Predictions of a model fitted to DFT for known or invented materials:

Formula & Symmetry & System & Method & Remark & Result \\
\hline
YZrV2O6 & C2/c & - & ML-r2SCAN+U & without LO-TO splitting & highest optical phonon frequency at Γ 676 cm-1 \\
Zr3Cd2InRh6 & C2/m & - & ML-DFT (r2SCAN) & - & estimated energy gap 0.00 eV \\
Mg(0001)–K-terminated cubic perovskite-structured KMgF3(001) interface & - & - & ML-r2SCAN+rVV10 with HSE06 band edges & - & n-type Schottky barrier 3.70 eV \\
VNi12Sb3 & P4/mmm & (112) surface & ML-r2SCAN+rVV10 & - & surface energy γ 1.85 J/m2 \\
Sr4AlGaTc6Sn8 & R3m & - & ML-DFT (r2SCAN) & - & bulk modulus B_0 82 GPa \\
LaSn3 contact to Ge(110) & - & - & ML-r2SCAN with HSE06 band edges & this method failed a lab check & n-type Schottky barrier 0.62 eV \\
V4OsC3 & P6_3/mmc & - & ML-DFT (r2SCAN) & - & bulk modulus B_0 313 GPa \\
La6In3Sn4O3 & Cm & - & ML-r2SCAN+rVV10 & - & bulk modulus B_0 61 GPa \\